At the ML-DFT (r2SCAN) level, a neutral vacancy on the Ca sublattice in calcium tantalum germanide CaTaGe3 [Cmmm, No. 65] (at the Ca-rich extreme) shows a formation energy of 2.70 eV.
According to ML-r2SCAN+rVV10 with HSE06 band edges, a cubic ScAl3(100)/trigonal CaMg2Sb2(10-11) Schottky contact (remark: this method failed a lab check) has an electron barrier of 0.51 eV.
According to ML-hybrid DFT (HSE06), P on the S site in cadmium monosulfide (CdS) [P63mc, No. 186] (remark: further charges may be stable) has a transition level above valence band (0/-1) of 0.93 eV.
According to ML-DFT (r2SCAN), arsenic dissolved at low concentration in elemental gallium (Ga) [P63/mmc, No. 194] has a heat of solution from its element of 0.44 eV.
According to ML-DFT (r2SCAN), the (201) surface of intermetallic Rh2Au5Ga [Pbam, No. 55] has a work function of 5.07 eV.
At the ML-r2SCAN+rVV10 level, Fm-3m Rb2SnCl6(111) on Fm-3m HfO2(110) (remark: this method failed a lab check) shows a work of separation of 0.47 J/m².
At the ML-DFT (r2SCAN) level, the (120) surface of lithium ruthenium niobium oxide Li2RuNbO6 [P2/c, No. 13] shows a surface energy of 0.98 J/m².
According to ML-DFT (r2SCAN), the (112) surface of intermetallic HfTiNi2 [I4/mmm, No. 139] has a surface energy of 1.86 J/m².